{"compound": "AlCuTe2O8", "space_group": "No. 12", "method": "ML-HSE06 hybrid DFT", "predicted VBM–CBM gap [eV]": 0.49}